Predictions of a model fitted to DFT for possibly hypothetical materials:

ML-r2SCAN run on ScCd2PS4O2 (space group #15) (remark: without LO-TO splitting) finished: ω_max(Γ) = 1046 cm^-1
ML-HSE06 + spin-orbit coupling run on In0.5Al0.5As/In0.25Al0.75As0.75Sb0.25 on InP(001) (remark: this method failed a lab check) finished: valence band offset ΔEv (positive if lower in In0.25Al0.75As0.75Sb0.25) = -0.21 eV
ML-r2SCAN+rVV10 with HSE06 band edges run on tetragonal WSi2(001)/tetragonal Cu2WS4(001) stack (remark: this method failed a lab check) finished: n-type Schottky barrier = 0.68 eV
ML-HSE06 run on Ca2LaAgS4 (space group #10), La antisite on the Ca site (remark: further charges may be stable) finished: transition level ε(0/-1) measured from the VBM = 2.33 eV
ML-r2SCAN+rVV10 run on In0.94P0.06O0.41N0.77 glass (remark: a learned potential made the glass) finished: Young's modulus = 102 GPa
ML-r2SCAN run on MgRh4B4 (space group #137), neutral vacancy on the Mg sublattice, Mg-rich chemical potentials finished: formation energy E_f = 1.97 eV
ML-r2SCAN+rVV10 with HSE06 band edges run on 1L MoSSe (S side down) in contact with Ti(0001) (remark: this method failed a lab check) finished: n-type Schottky barrier = 0.80 eV
ML-HSE06 run on Mg3Ga2O4 (space group #25) finished: predicted bandgap energy = 0.00 eV
ML-r2SCAN run on SmThGe2Pd2 (space group #202) finished: bulk resistivity at room temperature = 64 micro-ohm cm
ML-r2SCAN+rVV10 with HSE06 band edges run on cubic LaPt2(111)/cubic BeS(111)A stack, coincidence cell 2 (remark: this method failed a lab check) finished: n-type Schottky barrier = 1.22 eV
ML-HSE06 run on Na3MgAlSnO6 (space group #5) finished: predicted bandgap energy = 5.31 eV
ML-r2SCAN run on ScPd (space group #225), (211) facet finished: surface energy γ = 1.46 J/m²